Values estimated by a neural network for possibly hypothetical materials.

With ML-HSE06 + SOC, we obtain for the InP0.9375As0.0625/Al0.5In0.5P interface, coherently strained to (001)-oriented GaAs0.75Sb0.25 (remark: this method failed a lab check) a conduction band lineup (second layer measured from the first layer) of 0.35 eV.
With ML-HSE06 + SOC, we obtain for In0.375Al0.625As/MgS0.4375Se0.5625 on GaAs(001) (remark: this method failed a lab check) a conduction band lineup (second layer measured from the first layer) of 0.07 eV.
Calculations on the Ga0.1875Al0.8125As/AlP interface, coherently strained to (110)-oriented GaAs with ML-HSE06 + SOC (remark: this method failed a lab check) yield a conduction band lineup (second layer measured from the first layer) of -0.40 eV.
With ML-HSE06 + SOC, we obtain for the Ga0.9375Al0.0625As/Al0.8125Ga0.1875As0.125Sb0.875 interface, coherently strained to (001)-oriented In0.625Al0.375As (remark: this method failed a lab check) a conduction band lineup (second layer measured from the first layer) of 0.76 eV.
Calculations on the Mg0.6875Hg0.3125S/ZnSe0.875S0.125 interface, coherently strained to (001)-oriented InP with ML-HSE06 + SOC (remark: this method failed a lab check) yield a conduction band lineup (second layer measured from the first layer) of 0.37 eV.
With ML-HSE06 + SOC, we obtain for the InP0.6875As0.3125/Al0.5625Ga0.4375As0.375Sb0.625 interface, coherently strained to (001)-oriented GaAs (remark: this method failed a lab check) a conduction band lineup (second layer measured from the first layer) of 0.51 eV.
Calculations on Al0.5625Ga0.4375Sb/InAs0.75Sb0.25 on InAs(001) with ML-HSE06 + SOC (remark: this method failed a lab check) yield a conduction band lineup (second layer measured from the first layer) of -1.27 eV.
With ML-HSE06 + SOC, we obtain for the Ga0.75In0.25P/Al0.625Ga0.375As0.6875P0.3125 interface, coherently strained to (001)-oriented CdS0.5Se0.5 (remark: this method failed a lab check) a conduction band lineup (second layer measured from the first layer) of 0.07 eV.
Calculations on the Al0.5In0.5As/Ga0.75Al0.25P interface, coherently strained to (110)-oriented GaSb with ML-HSE06 + SOC (remark: this method failed a lab check) yield a conduction band lineup (second layer measured from the first layer) of -0.18 eV.
With ML-HSE06 + SOC, we obtain for the Hg0.0625Zn0.9375Se0.5Te0.5/In0.4375Al0.125Ga0.4375As interface, coherently strained to (001)-oriented GaAs (remark: this method failed a lab check) a conduction band lineup (second layer measured from the first layer) of -0.56 eV.
Calculations on Hg0.3125Cd0.6875S/GaAs0.75Sb0.25 on InP(001) with ML-HSE06 + SOC (remark: this method failed a lab check) yield a conduction band lineup (second layer measured from the first layer) of 0.51 eV.
Calculations on the Ge/AlP0.125As0.875 interface, coherently strained to (001)-oriented AlAs0.9375P0.0625 with ML-HSE06 + SOC (remark: this method failed a lab check) yield a conduction band lineup (second layer measured from the first layer) of -0.07 eV.